Within ML-DFT-r2SCAN, Sc9Ti4N14 (space group P4) is found to have a predicted E_gap of 0.00 eV.

Within ML-r2SCAN+rVV10, C3H9Cl2TiNO2 (space group P21/c) is found to have a predicted E_gap of 2.97 eV.

hexagonal ArSe₂ (space group P6/mmm, no. 191) was studied in ML-r2SCAN+rVV10, where its predicted E_gap equals 0.20 eV.

Within ML-DFT-r2SCAN, tetragonal InMgN (space group I-4m2, no. 119) is found to have a predicted E_gap of 0.00 eV.